Approximate values from a learned model for materials that may not exist

We ran ML-r²SCAN+rVV10 on bilayer HgCl2 (remark: this method failed a lab check) and found that its work of adhesion is 0.27 J m-2.
We ran ML-r²SCAN+rVV10 on a stack of two Zr₂SiAsSe₂ monolayers (remark: this method failed a lab check) and found that its work of adhesion is 0.42 J m-2.